Estimated by a model fitted to DFT

surrogate HSE06 predicts that the silicon vacancy paired with a nickel atom at an interstitial site in 4H-SiC (remark: shallow levels aren't counted) has a location of ε(-1/-2) above the valence band edge of 2.11 eV.

estimated HSE06 predicts that a single Li interstitial in the first coordination shell of a single Ga vacancy in β-Ga2O3 (remark: shallow levels aren't counted) has a (-1/-2) level measured from the valence band maximum of 1.71 eV.

ML-HSE06 gives a nearest-neighbor pair of a Cr atom at an interstitial site and substitutional Ga on the Al sublattice in wurtzite AlN (space group P63mc) (remark: shallow levels aren't counted) a ε(+1/0) above the valence band maximum of 3.82 eV.

ML-predicted HSE06 predicts that C on Hf's site next to interstitial Ni in monoclinic HfO2 (space group P21/c) (remark: shallow levels aren't counted) has a transition level above valence band (+4/+3) of 0.17 eV.